ML estimates for known or invented materials

[ML-r2SCAN] Cu₃Sc₂Ga in P4₁32: bulk modulus K = 111 GPa
[an ML model of a dielectric-dependent hybrid + SOC] junction between β-Ga₂O₃ and β-(AlₓGa₁₋ₓ)₂O₃ (x = 0.75) (substrate: β-Ga₂O₃(001)) (remark: this method failed a lab check): CBM of β-Al₁.₅Ga₀.₅O₃ relative to β-Ga₂O₃ = 1.3 eV
[ML-r2SCAN] LiCrGeO4 in P4122: estimated electronic band gap = 3.2 eV
[ML-r2SCAN] InB (110) surface in C2/m: specific surface energy = 0.5 J/m^2
[ML-r2SCAN] Ta4Mn4Si7 in I4/mmm: elastic shear modulus = 135 GPa
[ML-r²SCAN with HSE06's shift] amorphous Hf₀.₇Mg₀.₁₆Te₀.₁₄Ox (remark: a learned potential made the glass; this method failed a lab check): estimated E_g (Tauc) = 4.5 eV
[ML-HSE06] Li₂PdF₆ in P4₂/mnm: estimated electronic band gap = 4.2 eV
[ML-r²SCAN+rVV10 with HSE06 band edges] Tm (0001) (P6₃/mmc) contact to CsPbBr₃ (010) (Pnma) (remark: this method failed a lab check; 4f levels left out): E_c − E_F at the interface = 0.7 eV
[ML-r2SCAN] amorphous Si-Al-Ca-O-N (cation ratio Si:Al:Ca = 50:37:13, N/(N+O) = 0.49) (remark: a learned potential made the glass): zero-frequency dielectric constant = 9
[ML-r2SCAN] solid solution of bromine in aluminum at a temperature of 500 K: grain boundary segregation free energy = -1.6 eV
[ML-r2SCAN] SrSc₂SiO₆ in P1̄: valence-band hole effective mass = 4 mₑ
[ML-r²SCAN with HSE06 band edges] NbO on N-terminated diamond(110) (remark: this method failed a lab check): E_c − E_F at the interface = 2.9 eV
[ML-r²SCAN+rVV10 with HSE06 band edges] Cu (100) contact to ML Bi₂Se₃ (remark: this method failed a lab check): E_c − E_F at the interface = -0.8 eV
[ML-r2SCAN] PbSi₃ deposited on amorphous ZrO₂, with 2 O/nm² at the interface (remark: a learned potential made the glass): work per unit area to separate the interface without relaxation = 2.2 J/m^2
[ML-r²SCAN+rVV10 with HSE06 band edges] Rb₂S₅ (001) (P2₁2₁2₁)/Sb₂S₃ (100) (Pnma) heterojunction: VBM of Rb₂S₅ relative to Sb₂S₃ = 0.2 eV
[ML-r²SCAN+rVV10] amorphous Mg₀.₅₃Al₀.₄₇Ox (remark: a learned potential made the glass): mass per unit volume = 3.0 g/cm^3
[ML-r2SCAN] Zr₃Nb₂Al₄C₆ in R3̄m: ω_p = 3.4 eV
[an ML model of a dielectric-dependent hybrid + SOC] junction between β-Al₀.₂₅In₀.₂₅Ga₁.₅O₃ and β-(AlₓGa₁₋ₓ)₂O₃ (x = 0.75) (substrate: β-Ga₂O₃(010)) (remark: this method failed a lab check): VBM of β-Al₀.₂₅In₀.₂₅Ga₁.₅O₃ relative to β-Al₁.₅Ga₀.₅O₃ = 0.1 eV
[ML-r²SCAN+rVV10 with HSE06 band edges] NiTe₂ contact to ML MoS₂ (remark: this method failed a lab check): E_c − E_F at the interface = 0.5 eV
[ML-r²SCAN+rVV10] MgZr₃Cu₁₂Ag₂ in P4₂/nmc: bulk modulus K = 141 GPa
[ML-r2SCAN] Ra₂Al₉NiPd₃ in Pmma: elastic shear modulus = 41 GPa
[ML-r²SCAN+rVV10] amorphous Si₀.₅₈Sn₀.₂₄Sc₀.₁₈Ox (remark: a learned potential made the glass): modulus of elasticity = 79 GPa
[ML-r²SCAN+rVV10 with HSE06 band edges] TiSi₂ (111) (Fddd) contact to Ag₂GeO₃ (011) (P2₁2₁2₁) (remark: this method failed a lab check): E_c − E_F at the interface = -0.1 eV
[ML-r²SCAN with hybrid band edges] amorphous AlₓZr₁₋ₓO₂ (x = 0.7)/ML WS₂ interface (remark: a learned potential made the glass; this method failed a lab check): conduction band offset (Al₀.₇Zr₀.₃O₂ minus WS₂) = 1.7 eV